Machine-learning estimates, not calculations

crystal; method; remark; work of separation [J/m²]
L12 ThRh3(111) on top of cubic ZrIr3(111); estimated r²SCAN+rVV10; -; 4.79
Nb(110) on Bi2O3(−101) (bismite structure); estimated r²SCAN+rVV10; this method failed a lab check: a work of adhesion's change between two substrates; 2.63